Machine-learning estimates, not calculations

At the ML-estimated r2SCAN level, diffusion of interstitial Se in zinc-blende cadmium(II) telluride in F-43m (charge state +2) shows a migration barrier of 0.68 eV.

At the ML-r2SCAN level, migration of the Sr<sub>Al</sub>–Vac<sub>Al</sub> pair in wurtzite aluminium nitride in P6<sub>3</sub>mc (charge state -4) shows a migration barrier of 2.87 eV.

According to ML-predicted HSE06, the La<sub>Zr</sub>-K<sub>i</sub> complex in monoclinic zirconium oxide has a pairing energy for (La<sub>Zr</sub>-K<sub>i</sub>)<sup>×</sup> from La<sub>Zr</sub>′ + K<sub>i</sub><sup>•</sup> (> 0 is attractive) of 0.37 eV.

At the ML-predicted HSE06 level, the Ca<sub>Ga</sub>-Te<sub>P</sub> complex in zinc-blende gallium(III) phosphide in F-43m shows a pairing energy for neutral pair from neutral constituents (> 0 is attractive) of 2.65 eV.

At the ML-HSE06 level, Li on In's site next to interstitial Na in bixbyite In2O3 in Ia-3 shows a pairing energy for neutral pair from neutral constituents (> 0 is attractive) of 2.64 eV.

At the estimated HSE06 level, the Te<sub>O</sub>-W<sub>Hf</sub> complex in o-hafnium dioxide in Pca2<sub>1</sub> shows a pairing energy for Fermi level at the host's own trapped hole's level (> 0 is attractive) of -1.63 eV.

At the ML-predicted HSE06 level, the Nb<sub>Zn</sub>-Mn<sub>i</sub> complex in zinc-blende ZnS shows a pairing energy for (Nb<sub>Zn</sub>-Mn<sub>i</sub>)<sup>×</sup> from Nb<sub>Zn</sub><sup>×</sup> + Mn<sub>i</sub><sup>×</sup> (> 0 is attractive) of 1.06 eV.

According to ML-predicted HSE06, the B<sub>Ge</sub>-Ta<sub>Ge</sub> complex in α-quartz germanium oxide in P3<sub>1</sub>21 (remark: shallow levels aren't counted) has a donor level (0/1+) above E<sub>v</sub> of 0.93 eV.

According to ML-estimated HSE06, the P<sub>O</sub>-H<sub>i</sub> complex in β-gallia in C2/m has a pairing energy for (P<sub>O</sub>-H<sub>i</sub>)<sup>••••••</sup> from P<sub>O</sub><sup>•••••</sup> + H<sub>i</sub><sup>•</sup> (> 0 is attractive) of -1.34 eV.

According to surrogate HSE06, a nitrogen dopant on an arsenic site next to a bromine dopant on an arsenic site in cubic boron monoarsenide in F-43m (remark: shallow levels aren't counted) has a double donor level (1+/2+) below E<sub>c</sub> of 1.26 eV.

At the ML-estimated HSE06 level, the O<sub>C</sub>-Fe<sub>i</sub> complex in cubic diamond (carbon) shows a pairing energy for Fermi level at the conduction band minimum (> 0 is attractive) of 4.39 eV.

At the ML-estimated HSE06 level, the C<sub>i</sub>-Fe<sub>i</sub> complex in elemental silicon-I shows a pairing energy for (C<sub>i</sub>-Fe<sub>i</sub>)′ from C<sub>i</sub>′ + Fe<sub>i</sub><sup>×</sup> (> 0 is attractive) of 1.47 eV.

At the surrogate HSE06 level, the Cd<sub>Ga</sub>-Fe<sub>i</sub> complex in wurtzite gallium(III) nitride in P6<sub>3</sub>mc (remark: shallow levels aren't counted) shows a donor level (0/1+) above E<sub>v</sub> of 1.49 eV.

At the surrogate HSE06 level, the Li<sub>Zr</sub>-Be<sub>i</sub> complex in ordered Hf<sub>0.5</sub>Zr<sub>0.5</sub>O<sub>2</sub> in Pc (an ordered alloy) shows a pairing energy for (Li<sub>Zr</sub>-Be<sub>i</sub>)′ from Li<sub>Zr</sub>′′′ + Be<sub>i</sub><sup>••</sup> (> 0 is attractive) of 2.37 eV.

At the ML-estimated r2SCAN level, diffusion of interstitial Ta in ordered crystalline indium gallium zinc oxide in P2/m (charge state +4) shows a migration barrier of 1.45 eV.

At the ML-estimated HSE06 level, migration of the F<sub>O</sub>–Vac<sub>O</sub> pair in anatase titania in I4<sub>1</sub>/amd (charge state +3) shows a migration barrier of 1.3 eV.